According to ML-DFT (r2SCAN), Ca2RhCu (space group P2_1/m) has an imaginary part of the dielectric constant due to interband transitions at 3 eV of 9.

According to ML-DFT (r2SCAN), Y4PdSr (space group C2/c) has an imaginary part of the dielectric constant due to interband transitions at 3 eV of 6.7.

At the ML-DFT (r2SCAN) level, La3ScC4 (space group C2/m) shows an imaginary part of the dielectric constant due to interband transitions at 3 eV of 6.7.

At the ML-DFT (r2SCAN) level, Sc4Ni9B4Ir4Rh3 (space group P6/mmm) shows an imaginary part of the dielectric constant due to interband transitions at 3 eV of 15.

At the ML-DFT (r2SCAN) level, Y3Hf2Cd9GaMo (space group P222_1) shows an imaginary part of the dielectric constant due to interband transitions at 3 eV of 13.

At the ML-DFT (r2SCAN) level, Ag2Zn2Ga3 (space group C2/m) shows an imaginary part of the dielectric constant due to interband transitions at 3 eV of 10.

According to ML-DFT (r2SCAN), Ta4CuGe (space group P4/mcc) has an imaginary part of the dielectric constant due to interband transitions at 3 eV of 17.

According to ML-DFT (r2SCAN), Mn2Rh2Ge (space group Fdd2) has an imaginary part of the dielectric constant due to interband transitions at 3 eV of 16.

At the ML-DFT (r2SCAN) level, VWOsPt (space group Pmmm) shows an imaginary part of the dielectric constant due to interband transitions at 3 eV of 26.

According to ML-DFT (r2SCAN), Sc2NiCoIn4 (space group Amm2) has an imaginary part of the dielectric constant due to interband transitions at 3 eV of 16.

At the ML-r²SCAN+rVV10 level, Ba3CaAl4Bi4 (space group P4/nmm) shows an imaginary part of the dielectric constant due to interband transitions at 3 eV of 15.

According to ML-DFT (r2SCAN), La8Pt2Au3 (space group Cmmm) has an imaginary part of the dielectric constant due to interband transitions at 3 eV of 5.6.

At the ML-DFT (r2SCAN) level, RhTa2 (space group P-3m1) shows an imaginary part of the dielectric constant due to interband transitions at 3 eV of 18.

According to ML-DFT (r2SCAN), Ni2PtCu2Al5 (space group R-3m) has an imaginary part of the dielectric constant due to interband transitions at 3 eV of 14.

At the ML-DFT (r2SCAN) level, Al3Ga2Ni3Ir (space group Pmm2) shows an imaginary part of the dielectric constant due to interband transitions at 3 eV of 12.

According to ML-DFT (r2SCAN), Y2RhIrSn4 (space group Amm2) has an imaginary part of the dielectric constant due to interband transitions at 3 eV of 14.

At the ML-DFT (r2SCAN) level, SrNb4Cu2 (space group Cmmm) shows an imaginary part of the dielectric constant due to interband transitions at 3 eV of 16.

At the ML-DFT (r2SCAN) level, ZrScSb2 (space group P2_1) shows an imaginary part of the dielectric constant due to interband transitions at 3 eV of 15.

According to ML-DFT (r2SCAN), Sc4AuInTe2 (space group P-6m2) has an imaginary part of the dielectric constant due to interband transitions at 3 eV of 9.

According to ML-DFT (r2SCAN), CaPt2GeSi (space group P4/nmm) has an imaginary part of the dielectric constant due to interband transitions at 3 eV of 6.1.

At the ML-DFT (r2SCAN) level, Ti2Ge5 (space group Pmmn) shows an imaginary part of the dielectric constant due to interband transitions at 3 eV of 24.

At the ML-DFT (r2SCAN) level, Ba3In3Ga2 (space group Cmcm) shows an imaginary part of the dielectric constant due to interband transitions at 3 eV of 14.

At the ML-DFT (r2SCAN) level, Al3Ni2Ir3Pd2 (space group I4/mmm) shows an imaginary part of the dielectric constant due to interband transitions at 3 eV of 13.

According to ML-DFT (r2SCAN), Ti3CLa (space group Cmcm) has an imaginary part of the dielectric constant due to interband transitions at 3 eV of 13.

According to ML-DFT (r2SCAN), LaIrAl4 (space group Cmcm) has an imaginary part of the dielectric constant due to interband transitions at 3 eV of 13.

At the ML-DFT (r2SCAN) level, Y3Cu2Zr9 (space group Immm) shows an imaginary part of the dielectric constant due to interband transitions at 3 eV of 13.

According to ML-DFT (r2SCAN), RhSrAuSi (space group Amm2) has an imaginary part of the dielectric constant due to interband transitions at 3 eV of 9.

According to ML-DFT (r2SCAN), NiAl3 (space group P2/m) has an imaginary part of the dielectric constant due to interband transitions at 3 eV of 21.

At the ML-DFT (r2SCAN) level, Ti6SiTe2 (space group P-62m) shows an imaginary part of the dielectric constant due to interband transitions at 3 eV of 13.

At the ML-DFT (r2SCAN) level, Sc2Zn2In (space group P4/mbm) shows an imaginary part of the dielectric constant due to interband transitions at 3 eV of 11.

At the ML-r²SCAN+rVV10 level, BeCdGa2Sn2Sb6 (space group P6_3mc) shows an imaginary part of the dielectric constant due to interband transitions at 3 eV of 16.

At the ML-DFT (r2SCAN) level, Mg4MnNi2GeIr8 (space group I4/mmm) shows an imaginary part of the dielectric constant due to interband transitions at 3 eV of 15.